ML-r2SCAN+rVV10 gives the (1 0 0) facet of orthorhombic Sn₃SiO₅ (space group Pmc2₁, #26) a surface energy γ of 0.49 J/m².